Estimated by a model fitted to DFT

orthorhombic calcium sulfate (001) grown on orthorhombic CsS (011); estimated r2SCAN+rVV10; interface separation energy 0.26 J m-2
P6/mmm NdGa2(10-12) on Fm-3m TiC(100); estimated r2SCAN+rVV10; interface separation energy 2.15 J m-2